We used a machine-learned model to estimate what the named method would give for every value below; these are not calculations or measurements. Some random noise has been added.

Surrogate HSE06 hybrid DFT | nitrogen on a lattice site neighboring an interstitial nickel atom in Si-I | pair binding energy (neutral defects, positive means attraction) | 1.3 eV
The surrogate HSE06 hybrid DFT value of the capture energy (drop in energy on adding one neutral interstitial to the neutral cluster) for the Sc_i defect trapped by the CV cluster in Si-I is 4.80 eV.
The pair binding energy for neutral defects (positive means attraction) obtained with surrogate HSE06 hybrid DFT for Cd on Ge's site next to Pt on Ge's site in diamond-cubic Ge (Fd-3m) is 0.5 eV.
The neutral-interstitial binding energy for the Na interstitial trapped by the vacancy-centred C2V cluster in silicon-I, according to surrogate HSE06 hybrid DFT, is about 4.3 eV.
[surrogate r2SCAN meta-GGA] The dopant segregation energy (positive if the dopant prefers the semiconductor interior to every interface site) for the V<sub>3</sub>Ge/SiGe(001) interface with Sb substituting for Si (remark: an idealized interface) is -1.6 eV.
Using surrogate r2SCAN meta-GGA, we find that the segregation energy (final minus initial energy as the dopant leaves the semiconductor interior for the best interface site) for HfC (rock salt) on Ge(111) with substitutional Bi on the Ge site at the interface (remark: an idealized interface) is about -1.46 eV.
Property: interface segregation energy (referenced to the dopant inside the semiconductor, negative if the best interface site attracts it); system: substitutional Zn on the Si site at an interface site in the a-HfO<sub>2</sub>/Si(001) stack (remark: an idealized interface; a learned potential made the glass); surrogate r2SCAN meta-GGA value: -0.13 eV.
Surrogate r2SCAN meta-GGA puts the work of adhesion (energy per area to part the interface into relaxed surfaces, leaving the impurity where the energy is lower) for the Mg(0001)-on-bixbyite-type Sc<sub>2</sub>O<sub>3</sub>(110) interface carrying C at 5.1 atoms per nm² (remark: not checked against measurements) at 0.6 J/m2.
In surrogate HSE06 hybrid DFT, the E_bind (energy released on pairing) for neutral pair from neutral constituents associated with the (Ta_i–B_Si) defect complex in Si is 1.6 eV.
Evaluating the impurity-modified work of separation for a layer of Sn(100) on a substrate of α-MoB-type WB(110) with 3.6 H atoms per square nanometre sandwiched between them (remark: this method has passed no lab check, and failed one on pairs that react) with surrogate r²SCAN+rVV10 gives 1.5 J/m2.
For F_{i}-Hf_{Si} in diamond cubic Si (Fd-3m), the pair binding energy (neutral pair from neutral constituents, positive if bound) expected from surrogate HSE06 hybrid DFT is about 1.09 eV.
The surrogate HSE06 hybrid DFT binding energy (positive if they attract) (between neutral defects) for a B-for-Zn substitution next to a Sb-for-Zn substitution in zinc blende ZnS (F-43m) is about 1.7 eV.
The relaxed work of adhesion for the interface between Pd(111) and ZrO<sub>2</sub>(110) (polar orthorhombic hafnia type) containing an amount of B equivalent to 0.09 ML (remark: this method failed a lab check: a work of adhesion's change between two substrates), according to surrogate r²SCAN+rVV10, is about 1.58 J/m2.
Note on a tungsten interstitial next to fluorine replacing germanium in zincblende Si0.5Ge0.5 (modeled as an ordered alloy): binding energy (positive if they attract) (between neutral defects) with surrogate HSE06 hybrid DFT is about 2.4 eV.
Note that the surrogate r2SCAN meta-GGA segregation energy (dopant energy at the best interface site minus that inside the semiconductor) for Be substituting for Si at an interface site in the IrSi/SiGe(001) stack (remark: an idealized interface) is -1.0 eV.
For a defect pair of a substitutional Pd dopant and a substitutional Cl dopant in Si-I, the pair binding energy (neutral pair from neutral constituents, isolated defects minus complex) expected from surrogate HSE06 hybrid DFT is 2.1 eV.
When a Cr atom occupying a Cd lattice site neighboring a Te vacancy in zincblende cadmium telluride is treated with surrogate HSE06 hybrid DFT, the binding energy (positive if they attract) (between neutral defects) is 0.20 eV.
In surrogate r2SCAN meta-GGA, the work of adhesion (energy per area to part the interface into relaxed surfaces, leaving the impurity where the energy is lower) associated with Au(001)/MnP-type IrSi(011) with 1.4e15 B atoms per square centimetre between film and substrate (remark: not checked against measurements) is 1.3 J/m2.
